Calculated results with some random noise added

wurtzite GaN, Ca interstitial migration, 2+ charge state by approximate DFT (r2SCAN) => migration barrier in the (0 0 1) plane 0.95 eV
WS2 (P63/mmc), Zn migration by the interstitial mechanism, bulk 2H, charge 0 by approximate hybrid DFT (HSE06) => migration barrier in the (0 0 1) plane 1.12 eV